## VTeO$_{4}$ [P2$_{1}$/c]
ML-r2SCAN+U+rVV10 and HSE06 results
ε(0): 11.0